Learned estimates of DFT results for materials that may not exist.

an ML model of a dielectric-dependent hybrid with spin–orbit coupling run on β-Ga₁.₇₅In₀.₂₅O₃/β-Al₁.₂₅In₀.₂₅Ga₀.₅O₃, strained to β-Al₁.₂₅In₀.₅Ga₀.₂₅O₃ (2̄01) (remark: this method failed a lab check) finished: conduction band offset of β-Al₁.₂₅In₀.₂₅Ga₀.₅O₃ with respect to β-In₀.₂₅Ga₁.₇₅O₃ = 0.76 eV
ML-PBEsol run on ordered Zr₀.₅Ti₂.₅N₂(101) surface (No. 12) finished: E_vac − EF = 3.26 eV
ML-r2SCAN+rVV10 run on amorphous Ga40Ge11Se49 (remark: a learned potential made the glass) finished: gravimetric density = 4.91 g/cc
ML-r²SCAN run on a-Fe-Ta-Ca (18 at.% Ta and 13 at.% Ca, balance Fe) (remark: a learned potential made the glass) finished: gravimetric density = 8.11 g/cc
ML-r2SCAN+rVV10 run on amorphous W70Sn27Ga3 oxide (remark: a learned potential made the glass) finished: E = 47.0 GPa
ML-HSE06 run on ordered AlSb₀.₅As₀.₅ (No. 122), Co_Al defect (remark: further charges may be stable) finished: (0/−) charge transition level above the VBM = 0.25 eV
ML-r2SCAN+rVV10 run on Sr₄SiP₄ (No. 137) finished: effective mass of holes = 1.14 m0
ML-r²SCAN run on film of ScGa on Si(110) finished: specific interfacial energy = 0.05 J/m2